{"formula": "monoclinic Cs2Rb3NaCl6", "sg": "C2/m", "xc": "ML-r2SCAN+SOC", "SOC-induced conduction-band spin splitting [meV]": 0.0}
{"formula": "orthorhombic La3CO3N2", "sg": "Pnma", "xc": "ML-r2SCAN+SOC", "SOC-induced conduction-band spin splitting [meV]": 0.0}
{"formula": "rhombohedral AcMgGeF", "sg": "R-3m", "xc": "ML-r2SCAN+SOC", "SOC-induced conduction-band spin splitting [meV]": 0.0}
{"formula": "monoclinic Rb2PCl7", "sg": "C2/m", "xc": "ML-r2SCAN+SOC", "SOC-induced conduction-band spin splitting [meV]": 0.0}